Task: estimate the ML-DFT-HSE06 result for NaNiCl₅ [P2₁2₁2₁].
Answer: estimated band gap Eg 1.7 eV

Q: What does ML-DFT-r2SCAN give for the (105) surface of HfZrZn2 [P4/mmm]?
A: The N adsorption energy (r2SCAN) is -2.9 eV.

Task: estimate the ML-DFT-r2SCAN result for a-Co–Ba (91 at.% Co and 9 at.% Ba) (remark: a learned potential made the glass).
Answer: ΔE_form 0.1 eV atom⁻¹

Task: estimate the ML-r2SCAN+rVV10 result for chromium tetraboride (100) on top of barium dititanate (001) (remark: this method failed a lab check).
Answer: separation work 1.8 J/m2

Q: What does ML-DFT-r2SCAN give for HfZr4Zn2Ga [P4/mmm]?
A: The enthalpy of formation is -0.3 eV atom⁻¹.

Task: estimate the ML-r2SCAN+rVV10 result for K₃TlO₂ [Pmmn].
Answer: effective hole mass 3 m_e

Q: What does ML-r2SCAN+rVV10 give for non-crystalline C:H (13 at.% H, ρ = 3.217 g/cm³) (remark: a learned potential made the glass)?
A: The ΔE_form is 0.5 eV atom⁻¹.

Q: What does ML-r2SCAN with HSE06 band edges give for O-site N (NO) in MgCd₃O₄ [P4̄3m] (under the most favorable growth conditions for the defect) (remark: further charges may be stable)?
A: The defect formation energy at mid-gap is 3.3 eV.